At the ML-DFT (r2SCAN) level, BaSi/CdZnTe₂ (001) shows an interface energy of -1.37 J/m².
At the ML-DFT (r2SCAN) level, TiCu2Al on AlSb(110) shows an interface energy of 1.01 J/m².